# Learned estimates of DFT results for materials that may not exist (not first-principles results)

| Crystal | Space group | System | Method | Remark | Result |
|---|---|---|---|---|---|
| FeTe₅Th₂ | P4₃32 | - | ML-r2SCAN | without LO-TO splitting | highest phonon wavenumber at q = 0 (without LO–TO splitting) 170 cm⁻¹ |
| Br₂Cu₂O₆Sr₂Te | P2₁/c | - | ML-r2SCAN | - | conduction-band effective mass 10.1 m₀ |
| RbLaS₂(10-14) [R-3m] grown on RuAs₂(101) [Pnnm] | - | - | ML-r²SCAN+rVV10 | this method failed a lab check | work of separation 0.86 J/m2 |
| face-centered tetragonal indium metal | - | Ir in dilute solid solution | ML-r2SCAN | - | dissolution energy from the elemental solute 0.75 eV |
| glassy Si₀.₅₇Ba₀.₂₉La₀.₁₄O₁.₃₄N₀.₂ | - | - | ML-r²SCAN+rVV10 | a learned potential made the glass | mass density 4.21 g/cm^3 |
| Be6InN4 | P-3m1 | - | ML-r2SCAN | - | predicted band gap 0.00 eV |
| largely disordered Tl on amorphous Al2O3 | - | - | ML-r2SCAN | a learned potential made the glass | unrelaxed work of separation 0.32 J/m2 |
| glassy Sb₄₁Ge₁₈P₁₄Ga₂₇ | - | - | ML-r²SCAN+rVV10 | a learned potential made the glass | formation energy per atom (E_form) 0.02 eV atom⁻¹ |
| Pt₃Pb–Cd₂SeTe(110) interface | - | - | ML-r²SCAN with HSE06 band edges | this method failed a lab check | electron injection barrier 0.07 eV |
| In₃Mn₃PdRh₈Zn₉ | P2₁/m | - | ML-r2SCAN | - | plasma frequency ω_p 3.25 eV |
| double-layer Ca₃Fe₂O₅Br₂ | - | - | ML-r²SCAN+rVV10 | this method failed a lab check | work of separation 0.300 J/m2 |
| Ir₃Re | Pm-3n | - | ML-PBEsol | - | predicted band gap 0.00 eV |
| Ge₃La₂MnU₄ | P-4m2 | - | ML-r2SCAN | - | G-modulus 35.1 GPa |
| Au₄F₂P₄Sr₃ | I4/mmm | - | ML-r2SCAN | - | compression modulus 80 GPa |
| Sr₀.₅Ba₀.₅HfO₃/PbZrO₃, coherently strained to (001)-oriented SrTiO₃ | - | - | an ML model of a dielectric-dependent hybrid + SOC | this method failed a lab check | valence band offset ΔE_v (positive if lower in PbZrO₃) -1.22 eV |
| Co(0001)/Ta₂O₅(110) interface | - | - | ML-r²SCAN+rVV10 with HSE06 band edges | - | electron injection barrier 1.75 eV |
| C₁₂H₂₂CoF₄O₆ | P2₁/c | - | ML-r²SCAN+rVV10 | - | formation energy -0.64 eV atom⁻¹ |
| InSb/Al₀.₅₆₂₅In₀.₄₃₇₅Sb, coherently strained to (001)-oriented InSb | - | - | ML-HSE06 + SOC | this method failed a lab check | conduction band offset ΔE_c (positive if lower in InSb) 0.56 eV |
| double-layer GaGeSe | - | - | ML-r²SCAN+rVV10 | this method failed a lab check | work of separation 0.251 J/m2 |
| GaNaSe₂ | Pna2₁ | - | ML-r2SCAN | - | static relative permittivity 7.7 |
| HfLa₄N₅S₂Si | I4₁/acd | - | ML-HSE06 | - | predicted band gap 0.00 eV |
| SrGa(BO3)F2 | P-62c | Ga and B on each other's sites, charge: 0 | ML-r2SCAN | - | close anti-site pair energy 2.38 eV |
| β-Al1.5Ga0.5O3/β-Al0.75Ga1.25O3 on β-In0.25Ga1.75O3(010) | - | - | an ML model of a dielectric-dependent hybrid + SOC | this method failed a lab check | conduction band offset ΔE_c (positive if lower in β-Al₁.₅Ga₀.₅O₃) -0.67 eV |
| Ce₄OS₆ | P6₃mc | - | ML-r2SCAN | - | plasma frequency ω_p 0.27 eV |